Properties predicted by machine learning (not first-principles results):

compound & space group & case & theory & remark & (0/+1) thermodynamic transition level above the valence band edge [eV] \\
\hline
SrAu$_2$O$_4$ & I4$_1$/a & Mg substitutional on Sr & ML-HSE06 & further charges may be stable & 0.16 \\
Ti$_3$Sn$_7$O$_{20}$ & Cmmm & interstitial H atom & ML-r2SCAN with HSE06 band edges & further charges may be stable & 3.14 \\
barium disulfide (BaS$_2$) & C2/c & P substitutional on S & ML-HSE06 & further charges may be stable & 0.49 \\
BiInSe$_3$ & R3m & Sn substitutional on In & ML-r2SCAN+rVV10 with HSE06 band edges & further charges may be stable & 0.82 \\
PbTiO$_4$ & P2/c & Br substitutional on O & ML-r2SCAN with HSE06 band edges & further charges may be stable & 2.87 \\
Ca$_2$BeO$_3$ & Imm2 & Nd substitutional on Ca & ML-DD-RSH-CAM & further charges may be stable; 4f levels left out & 6.08 \\
Zn$_3$BeSe$_4$ & I$\bar{4}$2m & Al substitutional on Be & ML-r2SCAN with HSE06 band edges & further charges may be stable & 2.95 \\
Be$_4$Sn$_5$As$_4$ & F$\bar{4}$3m & antisite As on the Be sublattice & ML-DD-RSH-CAM & further charges may be stable & 0.41 \\
Ga$_3$O$_4$ & P$\bar{1}$ & O monovacancy & ML-DD-RSH-CAM & further charges may be stable & 2.39 \\
ZnGa$_3$ON$_3$ & P1 & Sm substitutional on Zn & ML-HSE06 & further charges may be stable; 4f levels left out & 2.60 \\
lithium oxide bromide (Li$_3$OBr) & P6$_3$/mmc & O monovacancy & ML-HSE06 & further charges may be stable & 3.31 \\
AuOF & R-3 & N on O's site & ML-DD-RSH-CAM & further charges may be stable & 1.11 \\